{"compound": "C11H11BF2O3S", "space_group": "P-1, no. 2", "method": "ML-hybrid DFT (HSE06)", "estimated VBM–CBM gap [eV]": 4.18}
{"compound": "Ca2CrBr6", "space_group": "C2/m, no. 12", "method": "ML-hybrid DFT (HSE06)", "estimated VBM–CBM gap [eV]": 3.10}
{"compound": "Ni2InO2(BO3)", "space_group": "Pbam", "method": "ML-hybrid DFT (HSE06)", "estimated VBM–CBM gap [eV]": 3.78}
{"compound": "Zr2ON2", "space_group": "C2/m, no. 12", "method": "ML-hybrid DFT (HSE06)", "estimated VBM–CBM gap [eV]": 2.75}
{"compound": "Rb2CeYS4", "space_group": "P2/m, no. 10", "method": "ML-hybrid DFT (HSE06)", "estimated VBM–CBM gap [eV]": 2.81}
{"compound": "polonium dioxide", "space_group": "P42/mnm, no. 136", "method": "ML-hybrid DFT (HSE06)", "estimated VBM–CBM gap [eV]": 1.28}
{"compound": "Zr2MoO4(AsO4)2", "space_group": "Pbcn, no. 60", "method": "ML-hybrid DFT (HSE06)", "estimated VBM–CBM gap [eV]": 5.06}
{"compound": "Si6GeTe8S", "space_group": "F-43m", "method": "ML-hybrid DFT (HSE06)", "estimated VBM–CBM gap [eV]": 1.16}
{"compound": "ordered K0.5Na1.5SeO3", "space_group": "P-3, no. 147", "method": "ML-hybrid DFT (HSE06)", "estimated VBM–CBM gap [eV]": 5.65}
{"compound": "SrLi3HfWO7", "space_group": "R-3, no. 148", "method": "ML-hybrid DFT (HSE06)", "estimated VBM–CBM gap [eV]": 1.53}
{"compound": "ordered In0.5Ga1.5O3", "space_group": "Pnma, no. 62", "method": "ML-hybrid DFT (HSE06)", "estimated VBM–CBM gap [eV]": 3.65}
{"compound": "Mg3V2O8", "space_group": "R-3m", "method": "ML-hybrid DFT (HSE06)", "estimated VBM–CBM gap [eV]": 5.02}
{"compound": "Fe4AgP12", "space_group": "Im-3, no. 204", "method": "ML-hybrid DFT (HSE06)", "estimated VBM–CBM gap [eV]": 0.00}
{"compound": "Rb3MnAl2O6(OH)4", "space_group": "P2, no. 3", "method": "ML-DD-r2SCANH with spin-orbit coupling", "estimated VBM–CBM gap [eV]": 4.26}
{"compound": "SrGaS3", "space_group": "P21/c, no. 14", "method": "ML-hybrid DFT (HSE06)", "estimated VBM–CBM gap [eV]": 3.19}
{"compound": "Nb2N", "space_group": "P4/nmm", "method": "ML-hybrid DFT (HSE06)", "estimated VBM–CBM gap [eV]": 0.00}
{"compound": "C16H26Cu2Br4O12", "space_group": "P-1", "method": "ML-hybrid DFT (HSE06)", "estimated VBM–CBM gap [eV]": 2.89}
{"compound": "Sc2Pt6B", "space_group": "Fm-3m, no. 225", "method": "ML-hybrid DFT (HSE06)", "estimated VBM–CBM gap [eV]": 0.00}
{"compound": "Ba5Ru2O9Br2", "space_group": "P63/mmc, no. 194", "method": "ML-hybrid DFT (HSE06)", "estimated VBM–CBM gap [eV]": 2.86}
{"compound": "Nb6Mo3As7Se5", "space_group": "Fm-3m, no. 225", "method": "ML-hybrid DFT (HSE06)", "estimated VBM–CBM gap [eV]": 0.00}
{"compound": "Cs2AgVS4", "space_group": "Fddd, no. 70", "method": "ML-GW (G0W0@r2SCAN)", "estimated VBM–CBM gap [eV]": 3.10}
{"compound": "Ge2ON2", "space_group": "Imm2, no. 44", "method": "ML-DD-r2SCANH with spin-orbit coupling", "estimated VBM–CBM gap [eV]": 5.49}
{"compound": "HSnOBr", "space_group": "P3m1, no. 156", "method": "ML-DD-RSH-CAM with spin-orbit coupling", "estimated VBM–CBM gap [eV]": 3.35}
{"compound": "beryllium fluoride", "space_group": "I-42d, no. 122", "method": "ML-hybrid DFT (HSE06)", "estimated VBM–CBM gap [eV]": 10.38}